Estimates for ideal, clean interfaces

crystal & functional & remark & result \\
\hline
cubic VN(100)/cubic RuTe$_{2}$(100) interface & ML-r²SCAN+rVV10 & this method failed a lab check: work of separation & work of separation per unit area 1 J m⁻² \\
hexagonal Os(0001)/hexagonal LiPd(0001) interface & ML-r²SCAN+rVV10 & - & work of separation per unit area 4.1 J m⁻² \\
Zr-terminated orthorhombic perovskite-type SrZrO$_{3}$(010)–CuZn(110) interface & ML-r²SCAN+rVV10 & this method failed a lab check: a work of adhesion's change between two substrates & interface separation energy 1 J m⁻² \\
tetragonal MoSi$_{2}$(001)/cubic Al(100) interface & ML-r²SCAN+rVV10 & - & work of separation per unit area 2.4 J m⁻² \\
P63/mmc Tm(0001) on P-3m1 Pd3P2S8(0001) & ML-r²SCAN+rVV10 & this method failed a lab check: work of separation & work of separation per unit area 2.2 J m⁻² \\
cubic Ti$_{2}$C(110)/hexagonal NiAs(10$\bar{1}$0) interface & ML-r²SCAN+rVV10 & - & work of separation per unit area 3.8 J m⁻² \\
cubic V$_{3}$Si(100)/cubic SrPd$_{2}$(111) interface & ML-r²SCAN+rVV10 & - & work of separation per unit area 2.6 J m⁻² \\
cubic TbTe(100)/cubic SrZrO$_{3}$(100) interface & ML-r²SCAN+rVV10 & this method failed a lab check: work of separation & work of separation per unit area 1.2 J m⁻² \\
cubic VN(100)/tetragonal CrO$_{2}$(100) interface & ML-r²SCAN+rVV10 & - & work of separation per unit area 2.3 J m⁻² \\
hexagonal HfB$_{2}$(10$\bar{1}$1)/tetragonal Sn(101) interface & ML-r²SCAN+rVV10 & - & work of separation per unit area 2 J m⁻² \\
hexagonal ZrB$_{2}$(10$\bar{1}$1)/orthorhombic PdGe(011) interface & ML-r²SCAN+rVV10 & - & work of separation per unit area 2.4 J m⁻² \\
cubic Fe(100)/cubic DyNiSb(110) interface & ML-r²SCAN+rVV10 & this method failed a lab check: work of separation & work of separation per unit area 2.7 J m⁻² \\
anti-rutile-type Ti$_{2}$N(101)–Ce(111) interface & ML-r²SCAN+rVV10 & this method has passed no lab check, and failed one on pairs that react & interface separation energy 2.9 J m⁻² \\
hexagonal WN(0001)/hexagonal Er(10$\bar{1}$1) interface & ML-r²SCAN+rVV10 & - & work of separation per unit area 5.5 J m⁻² \\
β-YF3-type YF$_{3}$(010)–Ca(111) interface & ML-r²SCAN+rVV10 & this method failed a lab check: a work of adhesion's change between two substrates & interface separation energy 0.6 J m⁻² \\
tetragonal NbPd$_{3}$(101)/tetragonal CuInSe$_{2}$(103) interface & ML-r²SCAN+rVV10 & this method failed a lab check: work of separation & work of separation per unit area 2.7 J m⁻² \\